Machine-learning estimates, not calculations

With ML-predicted HSE06, we obtain for a complex of Al substituting for Ga and a Na atom occupying a Ga site in wurtzite GaN (remark: shallow levels aren't counted) a 0/-1 thermodynamic level (from VBM) of 0.59 eV. Calculations on the oxygen vacancy next to an extra, interstitial fluorine atom in bixbyite In2O3 [Ia-3] with ML-HSE06 yield a pair binding energy for a Fermi level at the conduction band's bottom of 1.43 eV. Calculations on one Fe atom in an interstitial position and the Ti_Hf substitutional defect on neighbouring sites in HfSiO4 [I41/amd] with ML-HSE06 yield a defect-pair binding energy for Ti_Hf(0) + Fe_i(+2) → Ti_Hf–Fe_i(+2) of 0.67 eV. Calculations on O at an interstitial site directly beside the P_Be substitutional defect in wurtzite BeO with ML-estimated HSE06 yield a complex binding energy, P_Be(+1) + O_i(-2) → P_Be–O_i(-1) of 3.32 eV. With ML-predicted HSE06, we obtain for a Cl_C substitution beside Bi on the C site in 4H-SiC [P63mc] a defect-pair binding energy for Bi_C(+1) + Cl_C(+3) → Bi_C–Cl_C(+4) of -1.03 eV. With surrogate r2SCAN, we obtain for Co_Si + V_Si complex in orthorhombic NiSi a migration energy of 1.78 eV. Calculations on Li at a Ti site next to an extra, interstitial Fe atom in tetragonal SrTiO3 with ML-estimated HSE06 yield a fixed-charge binding energy for Li_Ti(-3) + Fe_i(+3) → Li_Ti–Fe_i(0) of 1.21 eV. With ML-estimated HSE06, we obtain for the Cl_As-O_As complex in zinc-blende GaAs a binding energy (positive if they attract) (Cl_As(0) + O_As(-1) → Cl_As–O_As(-1)) of 0.67 eV.